A machine-learned model estimated all of the following values to approximate the stated functional; they are not calculations or measurements. Some random noise has been added.

[surrogate r2SCAN] The segregation energy (minimum dopant energy over interface sites minus its energy within the semiconductor) for Sn at a site normally held by Si at the Si(110) face beneath a layer of ZrB12 (remark: an idealized interface) is about -0.4 eV.
In this work, the binding energy for an extra Zr atom between lattice sites with P substituting for Ge as its nearest neighbour in SiGe, ordered as zinc blende (the real alloy is random) (remark: all defects neutral) at the surrogate HSE06 level is about 0.57 eV.
The value we adopt for the surrogate HSE06 complex binding energy (sum of the two neutral formation energies minus that of the neutral pair) of a substitutional Hf atom directly beside Zr at an interstitial site in silicon is 1.50 eV.
Surrogate HSE06 puts the neutral-interstitial binding energy for a vacant site bordered by one Ga in substitutional positions in germanium after capturing Zn at an interstitial site at 4.4 eV.
If you need the complex binding energy (sum of the two neutral formation energies minus that of the neutral pair) for a single Pd atom replacing Ga in the first coordination shell of an extra Zr atom between lattice sites in zinc-blende GaSb, surrogate HSE06 gives 1.58 eV.
In surrogate r2SCAN, the dopant segregation energy associated with GdSi2 (ThSi2 type) on Si(110) with the Zn interstitial at the interface (remark: an idealized interface) is -2.3 eV.
Applied to a substitutional Te atom placed at the Zn (hcp)-on-Si(001) interface (remark: an idealized interface), surrogate r2SCAN gives the best-site segregation energy (interface minus semiconductor interior) as about -2.57 eV.
Within the surrogate r2SCAN approximation, the interfacial segregation energy (energy at the preferred interface site, taking the semiconductor interior as zero) for an interstitial Co atom at the interface of Si(001) with an overlayer of NbGe2 (remark: an idealized interface) takes the value -1.98 eV.
Within surrogate r2SCAN, the interfacial work of separation for γ-LiAlO2-type LiAlO2(100) coated with Ru(0001), with C impurities at 1.4e15 cm⁻² at the boundary (remark: not checked against measurements) comes to about 0.0 J/m².
With surrogate HSE06, the interstitial binding energy (relative to the existing neutral cluster and a distant neutral interstitial, positive if bound) for an interstitial Cu atom added to a vacancy with four In on neighbouring lattice sites in germanium is about 1.4 eV.
The entry for an extra W atom between lattice sites with In substituting for Si as its nearest neighbour in SiGe (F-43m) records the surrogate HSE06 pair stabilization energy (energy saved by combining two neutral defects into a neutral complex) as about 1.3 eV.
